| Crystal | Space group | Method | Static dielectric constant ε0 |
|---|---|---|---|
| MoCa2O4 | Pbca | ML-hybrid DFT (HSE06) | 15.7 |
| FeBiO3 | R3c | ML-r2SCAN, with HSE06's ε∞ | 43.5 |
| Ca3SrBa8Se12 | Fddd | ML-DFT (r2SCAN) | 12.8 |
| Sr4S3 | I-43m | ML-r2SCAN and r2SCAN+rVV10 | 15.5 |